Ta2Co on InGaP2(001) | ML-r²SCAN with HSE06 band edges (remark: this method failed a lab check) | n-type barrier height 0.83 eV
triclinic thallium gold chloride TlAuCl6 (P-1, no. 2) | ML-r²SCAN+rVV10 | effective mass of electrons 1.98 m_0
Pd(111)/HfO2(111) (baddeleyite type) | ML-r²SCAN+rVV10 with HSE06 band edges | n-type barrier height 2.46 eV
monoclinic In32Sn4BiP35Ru (C2/c, no. 15) | ML-r²SCAN, quasi-harmonic to first order | direction-averaged linear expansion coefficient αL(300 K) computed with the r2SCAN functional 5.8 ppm/°C
HfGe2 on α-Ga2O3(0001) | ML-r²SCAN with HSE06 band edges (remark: this method failed a lab check) | n-type barrier height 0.26 eV
monoclinic TiNb10Ga2Ge3C2 (Cm, no. 8) | ML-r2SCAN meta-GGA | bulk elastic modulus 191 GPa
amorphous Si69Al25Nb6 oxide | ML-r²SCAN+rVV10 (remark: a learned potential made the glass) | ΔEf -2.99 eV atom⁻¹
Cu3Au(111)/bixbyite-structured Sc2O3(110) | ML-r²SCAN+rVV10 with HSE06 band edges | n-type barrier height 2.53 eV